Cs$_3$FeS$_5$ (No. 62) was studied in ML-r2SCAN+rVV10, where its estimated band gap E$_g$ equals 0.77 eV.

Within ML-DFT-r2SCAN, Cs$_2$NpAtF$_8$ (No. 186) is found to have an estimated band gap E$_g$ of 0.69 eV.

Within ML-DFT-r2SCAN, Mg$_3$Ag$_2$ (No. 35) is found to have an estimated band gap E$_g$ of 0.00 eV.

Within ML-DFT-r2SCAN, WTa$_5$C$_2$ (No. 127) is found to have an estimated band gap E$_g$ of 0.00 eV.

Within ML-DFT-r2SCAN, CaTiCu$_{11}$ (No. 123) is found to have an estimated band gap E$_g$ of 0.00 eV.

Fr$_9$Cs$_3$N$_4$O$_{12}$ (No. 108) was studied in ML-DFT-r2SCAN, where its estimated band gap E$_g$ equals 0.07 eV.

Within ML-r2SCAN+rVV10, Te$_5$H$_{12}$N$_8$O$_8$ (No. 82) is found to have an estimated band gap E$_g$ of 3.17 eV.

BaMg$_4$In$_2$ (No. 166) was studied in ML-DFT-r2SCAN, where its estimated band gap E$_g$ equals 0.00 eV.

Within ML-r2SCAN+D3, CrNCl (Pmmn) is found to have an estimated band gap E$_g$ of 0.00 eV.

Within ML-r2SCAN+U, MgMnTe2 (P-4m2) is found to have an estimated band gap E$_g$ of 2.62 eV.

YMnNiS4 (P4122) was studied in ML-r2SCAN+rVV10, where its estimated band gap E$_g$ equals 0.00 eV.

Within ML-DFT-r2SCAN, AgCdBeGaTe$_4$ (No. 82) is found to have an estimated band gap E$_g$ of 1.43 eV.

Within ML-DFT-r2SCAN, Mg$_3$Ga$_{12}$As$_{14}$ (No. 156) is found to have an estimated band gap E$_g$ of 0.61 eV.

MnCoGa$_5$ (No. 63) was studied in ML-DFT-r2SCAN, where its estimated band gap E$_g$ equals 0.00 eV.

LaY$_3$Ag$_4$ (No. 123) was studied in ML-DFT-r2SCAN, where its estimated band gap E$_g$ equals 0.00 eV.

Within ML-DFT-r2SCAN, Au1 Cr1 S2 (R3m) is found to have an estimated band gap E$_g$ of 1.14 eV.

Within ML-DFT-r2SCAN, Al$_3$AgGe$_2$Pt$_2$ (No. 49) is found to have an estimated band gap E$_g$ of 0.00 eV.

Within ML-DFT-r2SCAN, PtInSi2 (P-1) is found to have an estimated band gap E$_g$ of 0.00 eV.

Na$_4$WSe$_4$S (No. 2) was studied in ML-DFT-r2SCAN, where its estimated band gap E$_g$ equals 1.13 eV.

Rh$_3$Ag$_2$Sn (No. 164) was studied in ML-DFT-r2SCAN, where its estimated band gap E$_g$ equals 0.00 eV.

Within ML-DFT-r2SCAN, ZrNbVGe$_2$C (No. 6) is found to have an estimated band gap E$_g$ of 0.00 eV.

CsY$_3$ThSe$_3$C$_9$ (No. 31) was studied in ML-DFT-r2SCAN, where its estimated band gap E$_g$ equals 0.00 eV.

BaSr$_2$Mo$_6$O$_{21}$ (No. 141) was studied in ML-DFT-r2SCAN, where its estimated band gap E$_g$ equals 4.06 eV.

Ti4NbIn3 (I4/mmm) was studied in ML-DFT-r2SCAN, where its estimated band gap E$_g$ equals 0.00 eV.